Approximate values: calculated results with some random noise added.

Approximate r2SCAN | Re3Ir on an a-ZrO2 substrate (remark: a learned potential made the glass) | unrelaxed work of separation | about 2.6 J/m²
Estimated unrelaxed work of separation for monolayer α-In2Se3 (tetrahedral In down) on NiAl(110) (approximate r2SCAN+rVV10): about 0.75 J/m².
If approximate r2SCAN+rVV10 is used for monolayer PtS2 on Ag(100), the resulting unrelaxed work of separation is about 0.91 J/m².
In approximate r2SCAN, the unrelaxed work of separation associated with largely disordered MoTl on an a-ZrO2 substrate, with 4.5 O/nm² at the interface (remark: a learned potential made the glass) is 2.6 J/m².
Within the approximate r2SCAN+rVV10 approximation, the unrelaxed work of separation for a VTe2 contact to single-layer BiOI takes the value 0.0 J/m².
With approximate r2SCAN, the unrelaxed work of separation for crystalline MoNbN2 on an a-ZrO2 substrate, with 7 O/nm² at the interface (remark: a learned potential made the glass) is about 3.96 J/m².
For a Mo(110) contact to single-layer SnSe2 (remark: the sheet didn't stay whole), approximate r2SCAN+rVV10 gives the unrelaxed work of separation as about 6.8 J/m².
The approximate r2SCAN prediction for the unrelaxed work of separation of largely disordered BeIr on an a-Al2O3 substrate, with 2 O/nm² at the interface (remark: a learned potential made the glass) is 3.09 J/m².
Method: approximate r2SCAN; property: unrelaxed work of separation; structure: largely disordered Pb on an a-Al2O3 substrate, with 2 O/nm² at the interface (remark: a learned potential made the glass); value: about 2.15 J/m².
